Estimated by a model fitted to DFT

surrogate hybrid DFT (HSE06) gives a vacancy–titanium defect pair (V_O–Ti_In) in InGaZnO₄ (P2/m, #10) (ordered alloy) a pairing energy (Ti_In⁺ + V_O⁰ → (Ti_In-V_O)⁺, energy cost of separating the pair) of -0.25 eV.
estimated hybrid DFT (HSE06) predicts that a sulfur–carbon defect pair (S_O–C_O) in argutite (GeO₂) (remark: shallow levels aren't counted) has a (-/2-) charge transition level above the VBM of 3.11 eV.
ML-hybrid DFT (HSE06) predicts that a copper–aluminum defect pair (Cu_Y–Al_Y) in cubic Y₂O₃ (Ia3̄, #206) (remark: shallow levels aren't counted) has a (0/-) charge transition level above the VBM of 1.79 eV.
ML-hybrid DFT (HSE06) gives a tin–phosphorus defect pair (Sn_Si–P_Si) in zircon-type HfSiO₄ a pairing energy (P_Si⁺ + Sn_Si⁰ → (P_Si-Sn_Si)⁺, energy cost of separating the pair) of 0.02 eV.